ML estimates for known or invented materials (not first-principles results)

| compound | space group | functional | L* (CIELAB colour) |
|---|---|---|---|
| intermetallic Cu4Sn | I4/m | ML-r²SCAN | 81.4 |
| intermetallic LaAuBa3 | I-4m2 | ML-r²SCAN | 81.1 |
| Zr2BBi | P63/mmc | ML-r²SCAN | 77.3 |
| HgAsIrPdPt | I4/mmm | ML-r²SCAN | 79.2 |
| La2Ru2Pt3B4 (lanthanum ruthenium platinum boride) | Fmmm | ML-r²SCAN | 74.9 |
| Zr20Ti3Au12SeS4 | R3m | ML-r²SCAN | 77.2 |
| Sc4Zr2Sn3C3 (scandium zirconium tin carbide) | C2/c | ML-r²SCAN | 75.6 |
| Rb8Zr3Nb5Tl11Cu4 | Pm | ML-r²SCAN | 75.4 |
| Ho2NiP (holmium nickel phosphide) | P2_1/m | ML-r²SCAN | 72.7 |
| Ca30Al4Ga6Sb5 | R-3c | ML-r²SCAN | 75.0 |
| LiMn3Al2C2 (lithium manganese aluminum carbide) | P3m1 | ML-r²SCAN | 75.0 |
| Sc2ZrS3 (scandium zirconium sulfide) | P6_3/mmc | ML-r²SCAN | 83.1 |